| Crystal | Symmetry | Theory | Interband ε2 at 2 eV |
|---|---|---|---|
| Sc5CaSe6 | C2/m | ML-r²SCAN | 1.83 |